{"formula": "monoclinic CuLa2GeO6", "sg": "C2/c", "xc": "ML-r²SCAN", "electron effective mass [m_e]": 5}
{"formula": "monoclinic CaN2Br2", "sg": "C2/m", "xc": "ML-r2SCAN+rVV10", "electron effective mass [m_e]": 1.4}
{"formula": "orthorhombic AgInGeS4", "sg": "Imma", "xc": "ML-HSE06 with spin-orbit coupling where it matters, over all directions", "electron effective mass [m_e]": 0.21}
{"formula": "monoclinic CaHF2", "sg": "C2/m", "xc": "ML-r2SCAN+rVV10", "electron effective mass [m_e]": 1.1}
{"formula": "monoclinic CsLiZrSe3", "sg": "P2_1/m", "xc": "ML-r2SCAN+rVV10", "electron effective mass [m_e]": 0.9}
{"formula": "monoclinic LiNpTl2Ga2Se6", "sg": "Pc", "xc": "ML-r2SCAN+rVV10", "electron effective mass [m_e]": 2.6}
{"formula": "Ag2ZnRuO4", "sg": "P2/m", "xc": "ML-r2SCAN+U", "electron effective mass [m_e]": 1.9}
{"formula": "monoclinic RbNaZnF4", "sg": "P2_1/m", "xc": "ML-r2SCAN+rVV10", "electron effective mass [m_e]": 0.6}